{"compound": "ZnPd2Ba2", "space_group": "No. 71", "system": "(0 0 1) facet", "method": "ML-RPBE", "DFT-RPBE OOH adsorption energy [eV]": 1.46}
{"compound": "amorphous SiO2/HfO2 with a mixed-oxide dipole layer (75% V, 25% Sn)", "method": "ML-r2SCAN", "remark": "a learned potential made the glass; this method failed a lab check; the HfO2 is largely crystalline", "change in threshold voltage [V]": -0.178}
{"compound": "SiTeSe glass (atomic ratio Si:Te:Se = 54:33:13)", "method": "an ML model of a learned potential", "volumetric mass density [g/cc]": 3.79}
{"compound": "Na2Te(110) (Fm-3m)/Li3NbO4(100) (I-43m) heterointerface", "method": "ML-r²SCAN+rVV10 with HSE06 band edges", "VBM of Na2Te relative to Li3NbO4 [eV]": 2.69}
{"compound": "BaMg2As2(0001) (P-3m1)/SrTiO3(100) (Pm-3m) heterointerface", "method": "ML-r²SCAN+rVV10 with HSE06 band edges", "VBM of BaMg2As2 relative to SrTiO3 [eV]": 2.81}
{"compound": "Fm-3m NaBr(100) on Cmcm BaPdS2(110), fit 2", "method": "ML-r²SCAN+rVV10", "remark": "this method failed a lab check", "work of separation per unit area [J m⁻²]": 0.29}
{"compound": "HfGaSe", "space_group": "No. 129", "system": "(0 0 1) facet", "method": "ML-r2SCAN", "work function φ [eV]": 4.64}
{"compound": "amorphous Si21Ta14Sb44Te21", "method": "ML-r2SCAN", "remark": "a learned potential made the glass", "total dielectric constant (electronic + ionic)": 25.7}
{"compound": "Co/Si(111) metal-semiconductor junction", "method": "ML-r²SCAN with HSE06 band edges", "remark": "this method failed a lab check", "n-type Schottky barrier height [eV]": 0.60}
{"compound": "HfI6F2", "space_group": "No. 2", "method": "ML-r²SCAN+rVV10", "electron effective mass [m₀]": 1.01}
{"compound": "GaSb0.625As0.375/GaSb0.5625P0.4375 heterojunction (substrate: InP(110))", "method": "ML-HSE06 with spin–orbit coupling", "remark": "this method failed a lab check", "VBM of GaAs0.375Sb0.625 relative to GaP0.4375Sb0.5625 [eV]": 0.18}
{"compound": "SrV2O6(001) (Pnma)/AgTaF6(001) (P42/mcm) heterointerface", "method": "ML-r²SCAN+rVV10 with HSE06 band edges", "VBM of SrV2O6 relative to AgTaF6 [eV]": 0.17}
{"compound": "CuCoAlLa3Ca5Se12", "space_group": "No. 25", "system": "(1 0 0) facet", "method": "ML-r²SCAN+rVV10", "surface energy γ [J m⁻²]": 0.77}
{"compound": "amorphous Co78B20Ta2", "method": "ML-r2SCAN", "remark": "a learned potential made the glass", "volumetric mass density [g/cc]": 8.73}
{"compound": "ScY3Sb4", "space_group": "No. 221", "system": "(1 1 0) facet", "method": "ML-RPBE", "E_ads(H) from RPBE [eV]": 0.40}
{"compound": "NbO2I homobilayer", "method": "ML-r²SCAN+rVV10", "remark": "this method failed a lab check", "separation energy per unit area [J m⁻²]": 0.267}
{"compound": "Pd(001) in contact with NiGe(011)", "method": "ML-r²SCAN+rVV10", "remark": "this method failed a lab check", "interface separation energy [J m⁻²]": 3.39}
{"compound": "Ga3FeSc4", "space_group": "No. 123", "system": "(1 0 3) facet", "method": "ML-r2SCAN", "surface energy γ [J m⁻²]": 1.46}
{"compound": "Sr–Hf–Zr–O–N glass (25.5 at.% Sr, 15 at.% Hf, 5 at.% Zr, 32.7 at.% O and 21.8 at.% N)", "method": "ML-r²SCAN with HSE06's shift", "remark": "a learned potential made the glass; this method failed a lab check", "predicted Tauc bandgap Eg [eV]": 3.18}
{"compound": "La–Nb–Pb–O glass (14.3 at.% La, 13.2 at.% Nb, 9.1 at.% Pb and 63.4 at.% O)", "method": "ML-r²SCAN+rVV10", "remark": "a learned potential made the glass", "energy of formation ΔEf [eV/atom]": -2.99}
{"compound": "C17H11N3", "space_group": "No. 2", "method": "ML-r²SCAN+rVV10", "E_form [eV/atom]": 0.09}
{"compound": "GaZn3Ta2", "space_group": "No. 194", "system": "(21-30) facet", "method": "ML-r2SCAN", "surface energy γ [J m⁻²]": 2.08}
{"compound": "TaGaCa4O8", "space_group": "No. 65", "system": "neutral missing O atom, O-rich", "method": "ML-r2SCAN", "formation energy [eV]": 5.67}
{"compound": "VPd3/GaSb(110) metal-semiconductor junction", "method": "ML-r²SCAN with HSE06 band edges", "remark": "this method failed a lab check", "n-type Schottky barrier height [eV]": 0.41}